Approximate values: calculated results with some random noise added.

Note that the approximate DFT-HSE06 site energy inside Si0.5Ge0.5 with respect to that inside Si for interfacial O_i in Si0.5Ge0.5/Si(111) (impurity sheet density 1.95×10¹⁴ cm⁻²) (remark: the alloy is an ordered stand-in) is about -0.34 eV.
Within the approximate DFT-HSE06 approximation, the energy change on moving the impurity from the main interface site to the Si site in the bulk of Si0.25Ge0.75 for Zn in place of Ge or Si at the interface of Ge on Si0.25Ge0.75(001) (1.59×10¹⁴ per cm²) (remark: the alloy is an ordered stand-in) takes the value about 0.1 eV.
For a Sc–F defect pair (Sc_Hf–F_O) in ordered Hf0.5Zr0.5O2 (No. 7, ordered arrangement of the alloy atoms), the lowest energy found at a separation of 3.74 Å relative to the nearest-neighbor pair (charge state 0) expected from approximate DFT-r2SCAN is about 0.44 eV.
Approximate DFT-HSE06 | diffusion of Al-site Mg via Al vacancies in aluminum(III) oxide (No. 167, corundum, net charge -4) (remark: 1 of the search's elastic bands or relaxations gave no result, which could hide a lower path; The guest and the vacancy have formal charges of one sign, so they may repel, and be kept together only by the definition) | migration energy in the (0 0 1) plane | about 2.8 eV
Evaluating the binding energy Eb for C_O⁻¹ + C_O⁻¹ ⇌ (C_O-C_O)⁻² (energy released on pairing) for a C–C defect pair (C_O–C_O) in monoclinic hafnium(IV) oxide (No. 14) (remark: a level of C_O–C_O may be missing) with approximate PBE0 gives about 2.56 eV.
Approximate DFT-r2SCAN puts the energy difference ΔE for Ge-site substitution in the first Ge atomic layer, measured from the main interface site for interstitial copper at the interface of germanium grown on (001)-oriented Si0.25Ge0.75 (impurity sheet density 1.59×10¹⁴ cm⁻²) (remark: another sort of site lies lower; the alloy is an ordered stand-in) at -0.5 eV.
